Learned estimates of DFT results for materials that may not exist.

Calculations on O migration by the vacancy mechanism in Ba3SrHf4O12 in I4mm (charge: -2, path: the easiest) with ML-r2SCAN on a learned potential's paths yield an activation energy for migration of 0.71 eV.
Calculations on Pt migration by the vacancy mechanism in MgMn3Pt4 in Pmmm (path: the easiest) with ML-r2SCAN on a learned potential's paths yield an activation energy for migration of 2.09 eV.
Calculations on O diffusion via vacancies in MgCrP₂O₇ in C2 (ion charge: -2, path: the easiest) with ML-HSE06 on a learned potential's paths yield an activation energy for migration of 0.80 eV.
Calculations on Cs diffusion via vacancies in Cs₂MnPo₂ in Ibam (ion charge: -2, path: the easiest) with ML-r2SCAN+rVV10 on a learned potential's paths yield an activation energy for migration of 0.38 eV.